Surrogate-model predictions

Pm-3m RbHgF3(100) on I4/mmm SnF4(001) by ML-predicted r2SCAN+rVV10 -> work of separation 0.23 J m⁻²
cubic Co2MnSi(111)/orthorhombic CaAg(111) junction by ML-predicted r2SCAN+rVV10 -> work of separation 2.59 J m⁻²
cubic CdTe(100)/cubic RuS2(100) junction by ML-predicted r2SCAN+rVV10 -> work of separation 0.53 J m⁻²
I4/mcm W2B(001) on P4/nmm ZrSiS(001) by ML-predicted r2SCAN+rVV10 -> work of separation 2.94 J m⁻²